Predictions of a model fitted to DFT for possibly hypothetical materials (not calculations).

ML-r2SCAN+rVV10 with HSE06 band edges gives La(Mg) in MgZnTeSe (R3m) (remark: further charges may be stable) a transition level above valence band (+1/0) of 2.22 eV.

ML-r2SCAN with HSE06 band edges gives Si(B) in YBO₂Se (Cmc2₁) (remark: further charges may be stable) a transition level above valence band (+1/0) of 1.46 eV.

ML-hybrid DFT (HSE06) gives B(Sn) in ZrSn₃O₈ (P2/m) (remark: further charges may be stable) a transition level above valence band (+1/0) of 0.70 eV.

ML-hybrid DFT (HSE06) predicts that Y(Ce) in Cs₃CeY₂S₆ (Fmmm) (remark: further charges may be stable) has a transition level above valence band (+1/0) of 1.26 eV.

ML-hybrid DFT (HSE06) predicts that La(Ca) in CaSc₂O₄ (calcium scandium oxide) (Cmcm) (remark: further charges may be stable) has a transition level above valence band (+1/0) of 4.47 eV.

ML-r2SCAN with HSE06 band edges predicts that S on Mg's site in Mg5SeS4 (I-4m2) (remark: further charges may be stable) has a transition level above valence band (+1/0) of 0.99 eV.

ML-r2SCAN with HSE06 band edges gives Cl(O) in RbDyO₂ (R3̄m) (remark: further charges may be stable; 4f levels left out) a transition level above valence band (+1/0) of 5.06 eV.

ML-hybrid DFT (HSE06) predicts that Mo(As) in Ba(AsF₆)₂ (barium hexafluoroarsenate) (P1) (remark: further charges may be stable) has a transition level above valence band (+1/0) of 3.81 eV.